Surrogate-model predictions for possibly hypothetical materials (not first-principles results)

[ML-r2SCAN+U] LaNi2PaO6 [P21/c]: estimated bandgap energy = 2.88 eV
[ML-r2SCAN+rVV10] I-42m Cu2CdGeSe4(001) on Im-3m Na(110) (remark: this method failed a lab check): separation work = 1.16 J m⁻²
[ML-r2SCAN+rVV10] BaF2(111) [Fm-3m]/Ba2ZnN2(101) [I4/mmm] (remark: this method failed a lab check): separation work = 0.44 J m⁻²
[ML-r2SCAN+rVV10] SnO(001) [P4/nmm]/BaCu2O2(001) [I41/amd] (remark: this method failed a lab check): separation work = 0.63 J m⁻²